| compound | space group | functional | r2SCAN band gap without spin-orbit coupling [eV] |
|---|---|---|---|
| SrPtH3 | C2/c | ML-r²SCAN | 1.69 |
| BaAsO3Cl | Pnma | ML-r²SCAN | 4.53 |
| Na3Y3TiS8 | R-3m | ML-r²SCAN | 1.56 |
| CdI2 | P3m1 | ML-r²SCAN | 2.69 |
| LaScNpO6 | P-31c | ML-r²SCAN | 2.10 |
| N8H18Si2 | P21/c | ML-r²SCAN | 4.69 |
| NaMgRhH6 | P-43m | ML-r²SCAN | 3.45 |
| BaAl(TlO3)F2 | P-62c | ML-r²SCAN | 2.61 |